## RhTiInGa in P4mm, No. 99
ML-r2SCAN meta-GGA results
absorption cross section per unit volume of a small sphere in water from 400 to 700 nm: 11.4 μm²/μm³

## Nb3VGa4Ir4Rh4 in P4/mmm, No. 123
ML-r2SCAN meta-GGA results
unscreened intraband plasma energy: 3.18 eV

## Ta4Zn2C in Cmmm, No. 65
ML-r2SCAN meta-GGA results
modulus of elasticity: 278 GPa

## LiYSiO4 in Pnma, No. 62, at T = 300 K
ML-r2SCAN meta-GGA results
lattice thermal diffusivity αL: 1.19 mm²/s

## Ba4Sr5BiO13 (102) surface in P21, No. 4
ML-r2SCAN meta-GGA results
filled surface-state position with respect to the VB maximum: 0.266 eV

## CuIrS2 in R-3m, No. 166
ML-r2SCAN meta-GGA results
αe: 12.8 Å³ per formula unit

## a-Y0.66Hf0.24Zr0.1O1.67
ML-r2SCAN with HSE06's shift results
remark: a learned potential made the glass; this method failed a lab check
n (λ = 633 nm): 2.026

## Y6As2P3Te in C2/m, No. 12
ML-r2SCAN meta-GGA results
elastic constant C44: 72.1 GPa

## P-3m1 PtTe2(0001) on I4/mmm Ba4As2O(001)
ML-r2SCAN+rVV10 with HSE06 band edges results
remark: this method failed a lab check
barrier height ΦBp: 0.27 eV

## anticotunnite Li2O, H interstitial, in the growth environment that most promotes this defect
ML-r2SCAN with HSE06 band edges results
remark: further charges may be stable
energy of formation for net charge -1 with the electron chemical potential at the VBM: 6.71 eV

## MgGeN2 in Pna21, No. 33, N-site vacancy
ML-DD-RSH-CAM results
remark: further charges may be stable
(+/0) charge transition level below the CBM: 1.58 eV

## NdMg2 in Fd-3m, No. 227
ML-r2SCAN meta-GGA results
Debye temperature: 250 K

## Ca3RuInP4 in P2/m, No. 10
ML-r2SCAN meta-GGA results
maximum spin moment within an atomic sphere: 0.41 μ_B

## Sr4LaMgTa3Mo3 in P4/mmm, No. 123
ML-r2SCAN meta-GGA results
spin polarization of the current: -1 %

## Zr(0001)/Ba2OS(001) [P4/nmm], lattice match 2
ML-r2SCAN+rVV10 with HSE06 band edges results
remark: this method failed a lab check
barrier height ΦBp: 3.08 eV

## ZnCdS2 in P3m1, No. 156
ML-r2SCAN+rVV10 shifted to the HSE06 gap results
n (E ∥ c, λ = 589 nm): 2.45